Properties predicted by machine learning for real and hypothetical materials.

formula; space group; method; compression modulus [GPa]
tetragonal RhAg2Ga5; I4/mmm, tetragonal; ML-r2SCAN meta-GGA; 104
monoclinic Co3RuSi5; Cm, monoclinic; ML-r2SCAN meta-GGA; 214
cubic HfTe2P2S6; F-43m, cubic; ML-r2SCAN+rVV10; 21.1
cubic LiRhS2; Fd-3m, cubic; ML-r2SCAN meta-GGA; 78
CaSc2O4; P-6; ML-r2SCAN meta-GGA; 152
monoclinic Zr14Ti8Pt3S21O8; Pm, monoclinic; ML-r2SCAN meta-GGA; 109
orthorhombic Sr3O2(SO4); Ccce, orthorhombic; ML-r2SCAN+rVV10; 69
trigonal SmHf4S8; P-31m, trigonal; ML-r2SCAN+rVV10; 63
MnGe2I6; P21/c; ML-r2SCAN+U; 11.6
orthorhombic Li4Fe8B5C5; Fmmm, orthorhombic; ML-r2SCAN meta-GGA; 160
Y4Hf9Mg3N17; P-1; ML-r2SCAN meta-GGA; 208
orthorhombic Mg8TiSn7N16; Pmc2_1, orthorhombic; ML-r2SCAN meta-GGA; 138
monoclinic WP (tungsten phosphide); Cm, monoclinic; ML-r2SCAN meta-GGA; 232
hexagonal Zr6MnGa2; P-62m, hexagonal; ML-r2SCAN meta-GGA; 100
orthorhombic Ba2Ag5Ga3; Pmmn, orthorhombic; ML-r2SCAN meta-GGA; 53
orthorhombic Te4PdRh3; Pmm2, orthorhombic; ML-r2SCAN meta-GGA; 106
rhombohedral Ba6Pd2PtO9; R-3m, rhombohedral; ML-r2SCAN meta-GGA; 90
trigonal Sc2Hf5CrN8; P-3m1, trigonal; ML-r2SCAN meta-GGA; 252
monoclinic HgGa2Se3; P2_1/m, monoclinic; ML-r2SCAN meta-GGA; 13.8
monoclinic AgTc4O8; C2/m, monoclinic; ML-r2SCAN meta-GGA; 111
LaFePN; P4/nmm; ML-r2SCAN meta-GGA; 119
monoclinic Zr16SiC7N4; C2/m, monoclinic; ML-r2SCAN meta-GGA; 183
Zn2Ir4PtN; Imm2; ML-r2SCAN meta-GGA; 274
trigonal LaScCu2Co2; P-3m1, trigonal; ML-r2SCAN meta-GGA; 90